Formula & Method & Remark & Mass per unit volume [g/cm³] \\
\hline
amorphous Fe67Sr27Si6 oxynitride with 50% N & ML-r2SCAN+rVV10 & a learned potential made the glass & 4.79 \\
Zn$_{0.78}$Ni$_{0.13}$B$_{0.09}$ amorphous alloy & ML-r²SCAN & a learned potential made the glass & 7.17 \\
a-Ge$_{0.78}$Al$_{0.14}$Ta$_{0.08}$O$_{1.97}$ & ML-r2SCAN+rVV10 & a learned potential made the glass & 3.94 \\
amorphous Ni76Sr24 oxide & ML-r2SCAN+rVV10 & a learned potential made the glass & 5.28 \\
a-Ta$_{0.24}$Ba$_{0.07}$Se$_{0.69}$ & ML-r2SCAN+rVV10 & a learned potential made the glass & 6.37 \\
amorphous silicon yttrium oxynitride (Y/(Si+Y) = 0.05, N/(N+O) = 0.93) & ML-r2SCAN+rVV10 & a learned potential made the glass & 3.16 \\
amorphous Si87Mg13 oxynitride with 75% N & ML-r2SCAN+rVV10 & a learned potential made the glass & 2.92 \\
a-Zr$_{0.44}$P$_{0.4}$Sc$_{0.16}$O$_{2.12}$ & ML-r2SCAN+rVV10 & a learned potential made the glass & 3.91 \\
amorphous Ge21Ga7Se72 & ML-r2SCAN+rVV10 & a learned potential made the glass & 4.23 \\
a-Al$_{0.45}$Co$_{0.13}$B$_{0.24}$C$_{0.18}$ & ML-r²SCAN & a learned potential made the glass & 4.03 \\
a-Zr$_{0.94}$Sc$_{0.06}$O$_{1.97}$ & ML-r2SCAN+rVV10 & a learned potential made the glass & 5.44 \\
a-Ga$_{0.1}$As$_{0.14}$S$_{0.76}$ & ML-r2SCAN+rVV10 & a learned potential made the glass & 2.67 \\
a-Hf$_{0.62}$Y$_{0.2}$Al$_{0.18}$O$_{1.81}$ & ML-r2SCAN+rVV10 & a learned potential made the glass & 7.77 \\
amorphous Si41Al31Ti20P8 oxide & ML-r2SCAN+rVV10 & a learned potential made the glass & 2.68 \\
amorphous silicon aluminum lanthanum zirconium oxynitride (Al/(Si+Al+La+Zr) = 0.29, La/(Si+Al+La+Zr) = 0.12, Zr/(Si+Al+La+Zr) = 0.08, N/(N+O) = 0.1) & ML-r2SCAN+rVV10 & a learned potential made the glass & 3.42 \\
a-Ti$_{0.17}$Sn$_{0.05}$Se$_{0.78}$ & ML-r2SCAN+rVV10 & a learned potential made the glass & 4.42 \\
amorphous Si60P20Al20 oxide & ML-r2SCAN+rVV10 & a learned potential made the glass & 2.31 \\
a-Si$_{0.6}$Lu$_{0.31}$Te$_{0.09}$O$_{1.85}$ & ML-r2SCAN+rVV10 & a learned potential made the glass & 4.63 \\
amorphous Sc61Ge23W16 oxide & ML-r2SCAN+rVV10 & a learned potential made the glass & 4.63 \\
a-Ga$_{0.15}$As$_{0.13}$Sb$_{0.12}$Se$_{0.6}$ & ML-r2SCAN+rVV10 & a learned potential made the glass & 4.78 \\
amorphous strontium silicon hafnium barium oxynitride (Si/(Sr+Si+Hf+Ba) = 0.31, Hf/(Sr+Si+Hf+Ba) = 0.22, Ba/(Sr+Si+Hf+Ba) = 0.14, N/(N+O) = 0.29) & ML-r2SCAN+rVV10 & a learned potential made the glass & 5.27 \\
a-Ge$_{0.2}$As$_{0.48}$Sb$_{0.11}$Te$_{0.21}$ & ML-r2SCAN+rVV10 & a learned potential made the glass & 5.30 \\
a-As$_{0.13}$Se$_{0.83}$S$_{0.04}$ & ML-r2SCAN+rVV10 & a learned potential made the glass & 4.17 \\
amorphous Si57Ca24Li19 oxide & ML-r2SCAN+rVV10 & a learned potential made the glass & 2.56 \\